Estimates from a network trained on simulations for possibly hypothetical materials.

Crystal, Theory, Remark, Result
Si–As glass (93 at.% Si and 7 at.% As), ML-r2SCAN+rVV10, a learned potential made the glass, E_form 0.2 eV atom⁻¹
monolayer PtS2 supported on Zr(0001), ML-r2SCAN+rVV10, -, ideal work of separation (unrelaxed) 5.2 J m⁻²
"amorphous SiO2/HfO2 with a mixed-oxide dipole layer (75% Sr, 25% Ba)", ML-r2SCAN meta-GGA, a learned potential made the glass; this method failed a lab check; the HfO2 is largely crystalline, ΔV_th -1.23 V
two-layer TaReTe4, ML-r2SCAN+rVV10, this method failed a lab check, W_sep 0.35 J m⁻²